Surrogate-model predictions

Formula; Functional; Remark; Work of separation [J/m²]
P213 RuSi(100) on Fm-3m Mg2Si(110); surrogate r2SCAN+rVV10; -; 2.5
Pnma NiSi(111) on Pm-3m YbIn(110); surrogate r2SCAN+rVV10; -; 2.7
cubic YMg (100)/hexagonal ZnO (11-20) interface; surrogate r2SCAN+rVV10; this method failed a lab check: work of separation; 3.4
cubic PdGa (100)/cubic LaPd3 (100) interface; surrogate r2SCAN+rVV10; -; 2.9
cubic LiF (100)/tetragonal CuBS2 (103) interface; surrogate r2SCAN+rVV10; -; 0.3
cubic Pd (110)/orthorhombic CaZrO3 (001) interface; surrogate r2SCAN+rVV10; this method failed a lab check: work of separation; 1.6
tetragonal TiAl (110)/orthorhombic Pd3Te2 (110) interface; surrogate r2SCAN+rVV10; -; 3.1
F-43m TiNiSn(110) on R-3m LiRhO2(10-14); surrogate r2SCAN+rVV10; -; 3.1
orthorhombic BaNb2O6 (010)/cubic Cu3VS4 (110) interface; surrogate r2SCAN+rVV10; -; 0.7
C2/m AlNbO4(110) on F-43m ScAuSn(110); surrogate r2SCAN+rVV10; -; 1.3
cubic Mo (110)/tetragonal RuO2 (100) interface; surrogate r2SCAN+rVV10; -; 4.8
Pm-3m CsPbBr3(110) on P42/mnm MgTa2O6(101); surrogate r2SCAN+rVV10; -; 0.5
V-terminated VB2 (0001) covered by Pt (001); surrogate r2SCAN+rVV10; this method has passed no lab check, and failed one on pairs that react; 6.2
Pm-3m NbO(110) on I-42d MgGeP2(100); surrogate r2SCAN+rVV10; this method failed a lab check: work of separation; 1.9
cubic Pd (100)/cubic HfN (100) interface; surrogate r2SCAN+rVV10; -; 3.8
hexagonal Zr (10-10)/orthorhombic Ga (111) interface; surrogate r2SCAN+rVV10; -; 3.3
Pm-3n Nb3Ge(100) on P213 PdGa(110); surrogate r2SCAN+rVV10; -; 3.4
Ti2N (101) covered by Ga (010); surrogate r2SCAN+rVV10; this method has passed no lab check, and failed one on pairs that react; 2.6
trigonal SrMg2Sb2 (0001)/orthorhombic SrHfO3 (010) interface; surrogate r2SCAN+rVV10; -; 1.3
Pbcn Mo2C(010) on P-3m1 PtTe2(0001); surrogate r2SCAN+rVV10; -; 1.9
Al(001) on HfGeO4(112) (scheelite structure); surrogate r2SCAN+rVV10; this method failed a lab check: a work of adhesion's change between two substrates; 1.9
P63/mmc Tl(0001) on Pa-3 RuTe2(111); surrogate r2SCAN+rVV10; this method failed a lab check: work of separation; 1.1
Pm-3m YAg(110) on I41/amd CaCrO4(110); surrogate r2SCAN+rVV10; this method failed a lab check: work of separation; 2.2
cubic Nb3Sn (100)/cubic TbMg (110) interface; surrogate r2SCAN+rVV10; -; 2.4